Surrogate-model predictions

At the ML-r²SCAN+rVV10 level, Fddd TiSi2(111) on I4/mmm Hf3Te2(001) shows an interface separation energy of 0.48 J/m².